Rough figures, taken from calculations and perturbed at random

The Y_Hf-Si_Hf associate in baddeleyite-type hafnium oxide was studied in approximate DFT-HSE06, where its pairing energy for (Si_Hf–Y_Hf)⁰ formed from Si_Hf⁺ + Y_Hf⁻ (positive means attraction) equals 0.65 eV.